ML-r²SCAN with HSE06 band edges gives H(i) in Ra3SrPb2W2O12 (space group R3m, rhombohedral) (remark: further charges may be stable) an ε(+/0) − Ev of 2.89 eV.
ML-HSE06 predicts that V(Zn) in BeZn4Te2S3 (space group Pm, monoclinic) (remark: further charges may be stable) has an ε(0/-) − Ev of 0.25 eV.
ML-r²SCAN+rVV10 gives BaMg2Bi2 (space group P-3m1) (at 300 K) a phonon thermal conductivity of the isotopically pure crystal of 6.4 W/(m K).
ML-r2SCAN gives Rb3MoN3 (space group Cmcm, orthorhombic) a ΔHf of -0.47 eV per atom.
ML-r²SCAN+rVV10 predicts that Eu3Pt13B2 (space group P6/mmm, hexagonal) has a shear modulus of elasticity of 68 GPa.
ML-r2SCAN gives Rb2(AsF6)F2 (space group C2/m, monoclinic) a ΔHf of -2.36 eV per atom.
ML-r2SCAN predicts that K4LaY3S8 (space group P-1, triclinic) has an orientation-averaged linear expansion coefficient α(300 K) of 15.2 ppm/°C.
ML-r²SCAN+rVV10 predicts that CsBiO2 (space group C2/c, monoclinic) has a predicted E_gap of 2.62 eV.
ML-r2SCAN predicts that Dy7ZnGa16Cu14Ru2 (space group Pmmm) has an ωp of 3.56 eV.
ML-HSE06 gives RbNbY2O6 (space group Pmn21, orthorhombic) an ε∞ of 3.73.
ML-r2SCAN predicts that La2Lu2Si4Se7O7 (space group C2/c, monoclinic) has a shear modulus of elasticity of 30.4 GPa.
ML-r2SCAN predicts that non-crystalline Si43As57 (remark: a learned potential made the glass) has a static relative permittivity of 12.5.
ML-HSE06 predicts that Ba2La5O11 (space group Immm, orthorhombic) has a predicted E_gap of 0.04 eV.
ML-r²SCAN+rVV10 predicts that non-crystalline La0.87Y0.13O1.128N0.248 (remark: a learned potential made the glass) has a density (d) of 5.99 g/cm³.
ML-r²SCAN with HSE06 band edges gives Ni(Mo) in Ba3MoO6 (space group P21/c, monoclinic) (remark: further charges may be stable) an ε(0/-) − Ev of 1.25 eV.
ML-r²SCAN+rVV10 predicts that CaS(100) (Fm-3m) grown on PaOBr3(10-1) (C2/m) (remark: this method failed a lab check) has a work per unit area to separate the interface into two free surfaces of 0.25 J m⁻².
ML-r²SCAN+rVV10 gives Sr3Ca3As4N2 (space group P-62m, hexagonal) (at 300 K) a phonon thermal conductivity of the isotopically pure crystal of 3.01 W/(m K).
ML-r²SCAN and r²SCAN+rVV10 gives Ti9Te3S4O32 (space group P1) a static dielectric constant κ of 20.2.
ML-r2SCAN predicts that non-crystalline 24.2Na2O-43.5HfO2-32.3SiO2 (mol%) (remark: a learned potential made the glass) has a static relative permittivity of 9.9.
ML-r²SCAN+rVV10 gives Pd2HgSnSe4 (space group I-42m, tetragonal) a bulk modulus of 70 GPa.
ML-r²SCAN+rVV10 with HSE06 band edges gives 1L-SnO supported on AuAl2(111) (remark: this method failed a lab check) a Schottky barrier Φn of 1.62 eV.
ML-r2SCAN gives the SbZn/a-HfO2 interface (remark: a learned potential made the glass; this method failed a lab check) an EWF of 4.16 eV.
ML-r²SCAN with HSE06 band edges gives V(Fr) in Fr2Sr3Sn2H6 (space group C2/m, monoclinic) (remark: further charges may be stable) an ε(0/-) − Ev of 0.29 eV.
ML-RPBE predicts that Rh3Al2(130) (space group Cmcm, orthorhombic) has a ΔE_H (RPBE) of -0.54 eV.